V4WRu [#123] was studied in ML-r2SCAN, where its bulk modulus B0 equals 246 GPa.
Within ML-r2SCAN+rVV10, a neutral Ag vacancy in AgBeAlSe3 [P1] (Ag-rich) is found to have an E_form of 0.95 eV.
BaZrSe2S [#123] was studied in ML-r2SCAN+rVV10 (remark: without LO-TO splitting), where its highest Γ-point phonon frequency equals 352 cm^-1.
Ni4TaNb4Sb3O24 [#35] was studied in ML-r2SCAN+U and HSE06, where its high-frequency dielectric constant equals 4.74.
Within ML-r2SCAN, CdW3Se4 [#2] is found to have a formation energy from the elements of -0.41 eV/atom.
Within ML-r2SCAN, the Hf13Pt19N6(110) surface [#221] is found to have an E_surf of 1.98 J/m².
TaSi glass (atomic ratio Ta:Si = 8:92, 2.435 g/cc) was studied in ML-r2SCAN (remark: a learned potential made the glass), where its εs equals 18.5.
Within ML-r2SCAN+rVV10, K3Ba2SbO6 [#12] is found to have an elastic shear modulus of 31.3 GPa.
Within ML-r2SCAN+D4, V6MoSe11S3 [#146] is found to have a predicted bandgap of 0.10 eV.
Within ML-r2SCAN, Sc2In2Zn3 [C2/m] is found to have a bulk modulus B0 of 78 GPa.
ScRu/SiGe (001) was studied in ML-r2SCAN with HSE06 band edges (remark: this method failed a lab check), where its Schottky barrier Φn equals 0.43 eV.
Within ML-r2SCAN+rVV10, monolayer SnO on Y(10-10) is found to have a rigid work of separation of 1.69 J/m².
A F-on-O substitution (F_{O}) in O-form diphosphorus pentoxide (in the growth limit that most favours this defect) was studied in ML-r2SCAN with HSE06 band edges (remark: further charges may be stable), where its formation energy (EF = Eg/2) equals 0.77 eV.
Zr–Ga–O–N glass (22.9 at.% Zr, 15.3 at.% Ga, 48.2 at.% O and 13.6 at.% N) was studied in ML-r2SCAN with HSE06's shift (remark: a learned potential made the glass; this method failed a lab check), where its predicted Tauc band gap equals 3.70 eV.
the zinc (0001)/polar orthorhombic hafnia-structured hafnium oxide (100) interface was studied in ML-r2SCAN+rVV10 with HSE06 band edges, where its Schottky barrier Φn equals 1.45 eV.
An As-on-S substitution (As_{S}) in gallium(II) sulfide [#187] was studied in ML-r2SCAN+rVV10 with HSE06 band edges (remark: further charges may be stable), where its trap level Et − Ev (0/-1) equals 0.47 eV.
Within ML-r2SCAN+rVV10, the BiAsO3 homobilayer (remark: this method failed a lab check) is found to have a work of separation W_sep of 0.372 J/m².
Within ML-r2SCAN+rVV10, CoIr2S5 [P21/m] is found to have a predicted bandgap of 0.00 eV.
amorphous Hf98Co2 oxynitride with 30% N was studied in ML-r2SCAN (remark: a learned potential made the glass), where its εs equals 23.0.
Y–Al–O glass (33.2 at.% Y, 6.8 at.% Al and 60 at.% O) was studied in ML-r2SCAN+rVV10 (remark: a learned potential made the glass), where its energy of formation from the elements equals -3.73 eV/atom.
Within ML-r2SCAN+rVV10, K5F3O2 [#55] (T/K = 300) is found to have a lattice thermal conductivity κl in the absence of isotopic disorder of 1.46 W/(m K).
Within ML-r2SCAN, a neutral missing Pb atom (v_{Pb}) in ErAuPb [#65] (Pb-rich) is found to have an E_form of 1.34 eV.
the In0.375Al0.625P/In0.125Ga0.875As0.625P0.375 heterojunction, pseudomorphic on GaAs(001) was studied in ML-HSE06 + spin-orbit coupling (remark: this method failed a lab check), where its conduction-band edge of In0.125Ga0.875As0.625P0.375 above that of In0.375Al0.625P equals 0.02 eV.
Within ML-r2SCAN+rVV10, the (010) surface of Rb2TeS2 [Cmc21] (from the bulk band edges) is found to have an ionisation energy of 3.75 eV.